Neural-network predictions for real and hypothetical materials.

Task: estimate the ML-r²SCAN+rVV10 result for K$_{2}$Ba$_{2}$Mg$_{6}$As$_{5}$P (P-6m2).
Answer: vib. free energy (200 K) 7.0 meV per atom

Q: What does ML-r2SCAN give for Sc4Sb2S3 (P1)?
A: The vib. free energy (200 K) is 15.6 meV per atom.

Task: estimate the ML-r2SCAN result for TbAlS$_{3}$ (Pnma).
Answer: vib. free energy (200 K) 25.6 meV per atom

Q: What does ML-r²SCAN+rVV10 give for Sc$_{3}$SbO$_{6}$ (R-3m)?
A: The vib. free energy (200 K) is 53.0 meV per atom.